Calculated results with some random noise added

Q: What does approximate HSE06 give for Sn on the Zn site beside substitutional Ga on the Zn sublattice in wurtzite ZnO in P63mc?
A: The thermodynamic +3/+1 level above the valence band is 2.25 eV.

Task: estimate the approximate HSE06 result for a nearest-neighbor pair of lanthanum on the zirconium site and carbon on the oxygen site in HfZrO4 in Pc (an ordered alloy) (remark: the host may rearrange around C_O–La_Zr(+3)).
Answer: +3/+1 charge-state transition energy above the VBM 2.57 eV

Q: What does approximate HSE06 give for a nearest-neighbor pair of a C atom at an interstitial site and a B atom occupying a Si site in diamond cubic Si in Fd-3m?
A: The transition level above valence band (0/-1) is 1.4 eV.

Task: estimate the approximate HSE06 result for C on N's site next to interstitial H in wurtzite AlN in P63mc (remark: C_N–H_i(+4) may not be converged).
Answer: thermodynamic charge transition level (+4/+1) from the valence band 0.42 eV